Estimated by a model fitted to DFT

Within surrogate hybrid DFT (HSE06), a native C interstitial next to a Cl interstitial defect in 4H-silicon carbide (P6_3mc) is found to have an E_bind (p-type limit, EF = Ev, positive = bound) of 0.18 eV.
Re incorporated on the Si sublattice next to a C interstitial defect in beta-silicon nitride was studied in ML-hybrid DFT (HSE06) (remark: shallow levels aren't counted), where its E(+1/0) - E_VBM equals 2.27 eV.
F on P's site next to O on P's site in zinc-blende InP (F-43m) was studied in ML-hybrid DFT (HSE06) (remark: shallow levels aren't counted), where its E_CBM - E(+3/+2) equals 0.86 eV.
Se incorporated on the O sublattice next to a Ni interstitial defect in cassiterite (stannic oxide) was studied in ML-hybrid DFT (HSE06), where its E_bind (Se_{O} (q = +2) + Ni_{i} (q = +2) ⇌ (Se_{O}–Ni_{i}) (q = +4), positive = bound) equals -0.75 eV.
Within surrogate hybrid DFT (HSE06), Hf_{i} migration in orthorhombic yttrium trifluoride (+4 charge state) is found to have a migration barrier of 2.3 eV.
Zn incorporated on the Y sublattice next to a missing Y atom in cubic yttrium(III) oxide (Ia-3) was studied in estimated hybrid DFT (HSE06), where its E_bind (Zn_{Y} (q = -1) + v_{Y} (q = -1) ⇌ (Zn_{Y}–v_{Y}) (q = -2), positive = bound) equals 0.77 eV.
Te migration by the vacancy mechanism in Mo (Im-3m) (bcc, on Mo's site, paired with a vacancy of Mo) was studied in ML-estimated DFT (r2SCAN), where its migration barrier equals 1.79 eV.
Within ML-DFT (r2SCAN), Mg_{i} migration in diamond-cubic carbon (neutral) is found to have a migration barrier of 1.81 eV.
Within ML-estimated hybrid DFT (HSE06), a N interstitial defect next to a N interstitial defect in quartz (silicon dioxide) (P3_221) (remark: shallow levels aren't counted) is found to have an E(0/-2) - E_VBM of 5.56 eV.
Within ML-estimated hybrid DFT (HSE06), Lu on Ga's site next to interstitial Fe in beta-Ga2O3 (C2/m) is found to have an E_bind (Lu_{Ga} (q = 0) + Fe_{i} (q = +1) ⇌ (Lu_{Ga}–Fe_{i}) (q = +1), positive = bound) of 0.02 eV.
Fe incorporated on the Al sublattice next to a Ni interstitial defect in alpha-aluminium oxide (R-3c) was studied in estimated hybrid DFT (HSE06) (remark: shallow levels aren't counted), where its E(0/-1) - E_VBM equals 4.89 eV.
W_{i} migration in monoclinic zirconium oxide (+1 charge state) was studied in estimated DFT (r2SCAN), where its migration barrier equals 2.86 eV.
Within surrogate hybrid DFT (HSE06), C incorporated on the O sublattice next to Sc incorporated on the Ti sublattice in anatase titania is found to have an E_bind (EF = Ev + Eg/2, positive = bound) of 0.82 eV.
Ni incorporated on the B sublattice next to a missing B atom in h-boron nitride was studied in estimated hybrid DFT (HSE06), where its E_bind (Ni_{B} (q = +1) + v_{B} (q = 0) ⇌ (Ni_{B}–v_{B}) (q = +1), positive = bound) equals 3.25 eV.
Within ML-predicted DFT (r2SCAN), migration of the Pd_{Si}–v_{Si} pair in orthorhombic nickel monosilicide is found to have a migration barrier of 1.78 eV.
Within ML-hybrid DFT (HSE06), Ti on Hf's site next to interstitial Co in monoclinic HfO2 (P21/c) is found to have an E_bind (neutral pair from neutral constituents, positive = bound) of 1.06 eV.